Surrogate-model predictions

Compound  Functional  Remark  W$_{sep}$ [J/m^2]
Cmcm ZrSi2(001) on P6/mmm YSi2(11-20)  surrogate r2SCAN+rVV10  -  1.65
P213 CoSi(100) on P63/mmc AuSn(10-11)  surrogate r2SCAN+rVV10  -  2.01
B-terminated NbB$_{2}$(0001)–Sn(100) interface  surrogate r2SCAN+rVV10  this method has passed no lab check, and failed one on pairs that react  1.63
FePt(101)/V$_{3}$Si(110)  surrogate r2SCAN+rVV10  -  4.37
Fe(111)/TaSi$_{2}$(0001)  surrogate r2SCAN+rVV10  -  4.34
Ni$_{2}$Si(100)/MoP(10$\bar{1}$0)  surrogate r2SCAN+rVV10  -  3.44
PtGe$_{2}$(010)/TiGa$_{3}$(001)  surrogate r2SCAN+rVV10  -  2.5
TaN(11$\bar{2}$0) [P$\bar{6}$m2]/NiPS$_{3}$(001)  surrogate r2SCAN+rVV10  this method failed a lab check: work of separation  1.77
P41212 Ti5Si4(001) on P4/mmm TiAlN2(110) [rock salt (100)]  surrogate r2SCAN+rVV10  -  2.47
P63/mmc Hf(10-11) on I41/amd Sn(101)  surrogate r2SCAN+rVV10  -  3.06
Nb$_{5}$Si$_{3}$(101)/Hf$_{2}$Te(100)  surrogate r2SCAN+rVV10  -  2.73
La(111) on TiSi(001) (FeB structure)  surrogate r2SCAN+rVV10  this method has passed no lab check, and failed one on pairs that react  2.51